crystal & space group & system & functional & remark & result \\
\hline
WAu2 & Immm & - & ML-r2SCAN, from the Fermi surface & - & average plasma frequency ω$_p$ 5.70 eV \\
ZnCd2 & Imma & (001) surface & ML-r2SCAN meta-GGA & - & workfunction 4.01 eV \\
c-BN(110)/Cr$_3$Si interface & - & - & ML-r2SCAN with HSE06 band edges & this method failed a lab check & barrier height Φ$_{Bn}$ 3.10 eV \\
amorphous B56Si44 oxynitride with 45% N & - & - & ML-r2SCAN+rVV10 & a learned potential made the glass & material density 2.22 g cm⁻³ \\
CuGeMg & F$\bar{4}$3m & (100)-oriented surface & ML-r2SCAN meta-GGA & - & workfunction 4.12 eV \\
ML MoSSe (S side down) supported on TiN(110) & - & - & ML-r2SCAN+rVV10 with HSE06 band edges & this method failed a lab check & barrier height Φ$_{Bn}$ 0.31 eV \\
CuNaS$_4$ & P2/c & - & ML-r2SCAN meta-GGA & - & static dielectric constant 9.9 \\
Mg(SO3)2·2H2O & P21/c & - & ML-r2SCAN and r2SCAN+rVV10 & - & static dielectric constant 4.90 \\
GeS$_2$ & P2$_1$/c & P$_\text{S}$ defect & ML-r2SCAN+rVV10 with HSE06 band edges & further charges may be stable & acceptor ionization energy (−1/0) 1.96 eV \\
AuHfPd$_2$ & Fm$\bar{3}$m & - & ML-r2SCAN meta-GGA & - & estimated bandgap 0.00 eV \\
In0.375Ga0.625As/Ge on Al0.1875Ga0.8125P(001) & - & - & ML-HSE06 + SOC & this method failed a lab check & band offset VBM(first layer) − VBM(second layer) -0.44 eV \\
CuGeSn$_2$ & Amm2 & neutral V$_\text{Sn}$ defect, tin chemical potential at its upper limit & ML-r2SCAN meta-GGA & - & formation energy E$_f$ 0.91 eV \\
Al$_4$As$_3$Ga$_2$Sb$_3$ & Cc & - & ML-r2SCAN+rVV10 & - & conduction-band effective mass 0.232 m₀ \\
N$_2$Sb$_2$Sc$_6$Si$_3$Ti$_5$ & P2$_1$/m & (010)-oriented surface & ML-r2SCAN+rVV10 & - & workfunction 3.61 eV \\
CoHfS$_3$ & R$\bar{3}$ & - & ML-r2SCAN+U & without LO-TO splitting & maximum zone-center phonon frequency (no LO-TO splitting) 352 1/cm \\
K3VO4 & I-42m & - & ML-r2SCAN meta-GGA & - & high-frequency dielectric constant ε$_∞$ 2.53 \\
RbTl2LaS3 & P21/m & - & ML-HSE06 hybrid DFT & - & high-frequency dielectric constant ε$_∞$ 5.52 \\
AgRuO(PO4) & Pnna & - & ML-r2SCAN meta-GGA & - & directionally averaged lattice thermal conductivity κ$_l$ at 300 K for a monoisotopic composition (Peierls–Boltzmann equation, r2SCAN) 2.32 W m⁻¹ K⁻¹ \\
CaCuAl4As2 & R-3m & - & ML-r2SCAN meta-GGA & - & plasma energy 3.49 eV \\
Al$_2$As$_6$Ba$_5$ & Pbam & K$_\text{Ba}$ defect & ML-HSE06 hybrid DFT & further charges may be stable & (0/+1) defect level above the top of the valence band 0.02 eV \\
GePt$_2$Sc$_2$Si$_3$ & Cm & (100)-oriented surface & ML-r2SCAN meta-GGA & - & workfunction 4.24 eV \\
As$_2$NpS$_2$Ti$_8$ & P4/mmm & - & ML-r2SCAN meta-GGA & - & bulk elastic modulus 119 GPa \\
Cs$_2$SnZn & I4$_1$/amd & - & ML-r2SCAN meta-GGA & - & directionally averaged lattice thermal conductivity κ$_l$ at 300 K for a monoisotopic composition (Peierls–Boltzmann equation, r2SCAN) 0.44 W m⁻¹ K⁻¹ \\
Au2TlIn2 & P63/mmc & neutral Au vacancy, Au-rich & ML-r2SCAN meta-GGA & - & formation energy E$_f$ 0.83 eV \\
H in Ti at 550 K & - & - & ML-r2SCAN meta-GGA & - & GB segregation free energy 0.01 eV \\
NiPt2 & Cmcm & - & ML-r2SCAN meta-GGA & - & plasma energy 5.27 eV \\
bilayer BiSCl & - & - & ML-r2SCAN+rVV10 & this method failed a lab check & separation work 0.274 J/m2 \\
Be$_2$MgSe$_3$ & Cc & Ta$_\text{Mg}$ defect & ML-r2SCAN with HSE06 band edges & further charges may be stable & (0/+1) defect level above the top of the valence band 2.03 eV \\
AlP(110)/Ti$_5$Ge$_3$ interface & - & - & ML-r2SCAN meta-GGA & - & specific interface energy γ$_i$ 0.62 J/m2 \\
Ca$_4$HN$_4$W & R3 & - & ML-r2SCANh & - & static dielectric constant 13.5 \\
PrCo(CN)6 & P63/mmc & - & ML-DD-r2SCANH with spin-orbit coupling & 4f levels left out & estimated bandgap 8.03 eV \\
Pnma GdGaO3(001) on Ia-3 Sc2O3(110) & - & - & ML-r2SCAN+rVV10 with HSE06 band edges & 4f levels left out & band offset VBM(film) − VBM(substrate) -0.08 eV \\